Machine-learning estimates, not calculations

When I4/mmm Th2N2Te(102) on P21/c ZnAs2(100) is calculated with surrogate r2SCAN+rVV10, the ideal work of separation is 0.6 J/m^2.
We ran surrogate r2SCAN+rVV10 on I4/mcm W2B(101) on I-4 ZnGa2Se4(100) (remark: this method failed a lab check: work of separation) and found that its ideal work of separation is 1.9 J/m^2.
We ran surrogate r2SCAN+rVV10 on the Ir (100)/Rh$_2$P (111) interface and found that its ideal work of separation is 3.9 J/m^2.
When the RuO$_2$ (100)/TlSbTe$_2$ (0001) interface is calculated with surrogate r2SCAN+rVV10 (remark: this method failed a lab check: work of separation), the ideal work of separation is 0.7 J/m^2.
We ran surrogate r2SCAN+rVV10 on the PdAs$_2$ (100)/ThGe (100) interface and found that its ideal work of separation is 2 J/m^2.
We ran surrogate r2SCAN+rVV10 on the WC (10$\bar{1}$1)/TiN (100) interface and found that its ideal work of separation is 2.7 J/m^2.
We ran surrogate r2SCAN+rVV10 on the PaIr$_3$ (100)/In (101) interface and found that its ideal work of separation is 3.6 J/m^2.
When P6/mmm ThNi2(10-10) on P63/mmc Ho(10-10) is calculated with surrogate r2SCAN+rVV10, the ideal work of separation is 4 J/m^2.
We ran surrogate r2SCAN+rVV10 on the YSb (100)/Tc (10$\bar{1}$0) interface and found that its ideal work of separation is 2.5 J/m^2.
We ran surrogate r2SCAN+rVV10 on the WC (11$\bar{2}$0)/YScO$_3$ (100) interface (remark: this method failed a lab check: work of separation) and found that its ideal work of separation is 1.8 J/m^2.
When the In (001)/monoclinic HfZrO$_4$ (001) [ferroelectric hafnia (100)] interface is calculated with surrogate r2SCAN+rVV10 (remark: this method failed a lab check: work of separation), the ideal work of separation is 0.5 J/m^2.
When the SrY$_2$O$_4$ (100)/MoSe$_2$ (0001) interface is calculated with surrogate r2SCAN+rVV10, the ideal work of separation is 0.4 J/m^2.